Compound; Space group; Case; Theory; Surface formation energy [J/m²]
ordered In0.5Ga0.5P (100) surface; Pmc2_1; -; ML-r2SCAN+rVV10; 0.83
BiAg3Se4 (10-13) surface; P-3m1; -; ML-DFT-r2SCAN; 0.28
Sc4MgRh6As6; Im-3m; (110) surface; ML-DFT-r2SCAN; 1.35
MnRh3; Pm-3m; (221) surface; ML-DFT-r2SCAN; 2.26